Machine-learning estimates, not calculations

estimated HSE06 predicts that Mo on Cu's site next to Mo on Cu's site in cuprite Cu2O has a complex binding energy, Mo_Cu(0) + Mo_Cu(0) → Mo_Cu–Mo_Cu(0) of 0.33 eV.